Machine-learning estimates, not calculations

## Cmcm NiB(010) on Pm-3m ScPt(110)
ML-predicted r2SCAN+rVV10 results
ideal work of separation (W_sep): 2.78 J m-2

## silver subfluoride (01-11) [P-3m1]/zirconium dihydride (101) [I4/mmm]
ML-predicted r2SCAN+rVV10 results
ideal work of separation (W_sep): 2.19 J m-2

## terbium arsenide (100) [Fm-3m]/Ba3TiS5 (001) [I4/mcm]
ML-predicted r2SCAN+rVV10 results
remark: this method failed a lab check: work of separation
ideal work of separation (W_sep): 0.7 J m-2

## CoPt (100) [P4/mmm]/lithium sulfide (110) [Fm-3m]
ML-predicted r2SCAN+rVV10 results
remark: this method failed a lab check: work of separation
ideal work of separation (W_sep): 1.53 J m-2

## Y5Si3 (10-10) [P63/mcm]/iron monostannide (20-21) [P6/mmm]
ML-predicted r2SCAN+rVV10 results
ideal work of separation (W_sep): 2.54 J m-2

## Fd-3m TiW(111) [bcc (111)] on Pnnm InS(010)
ML-predicted r2SCAN+rVV10 results
remark: this method failed a lab check: work of separation
ideal work of separation (W_sep): 3.69 J m-2

## Pnma MoGe2(001) on Cmce Ga(111)
ML-predicted r2SCAN+rVV10 results
ideal work of separation (W_sep): 2.69 J m-2

## hafnium triselenide (10-1) [P21/m]/sodium tetrafluoroaluminate (010) [Cmcm]
ML-predicted r2SCAN+rVV10 results
ideal work of separation (W_sep): 0.28 J m-2

## rhenium (10-11) [P63/mmc]/tantalum phosphide (103) [I41md]
ML-predicted r2SCAN+rVV10 results
ideal work of separation (W_sep): 4.51 J m-2

## thallium bromide (100) [Pm-3m]/strontium hafnate (010) [Pnma]
ML-predicted r2SCAN+rVV10 results
ideal work of separation (W_sep): 0.79 J m-2

## Ti5Al2C3 (0001) [R-3m]/cesium oxide (10-14) [R-3m]
ML-predicted r2SCAN+rVV10 results
remark: this method failed a lab check: work of separation
ideal work of separation (W_sep): 2.06 J m-2

## molybdenum (110) [Im-3m]/lithium (110) [Im-3m]
ML-predicted r2SCAN+rVV10 results
ideal work of separation (W_sep): 2.15 J m-2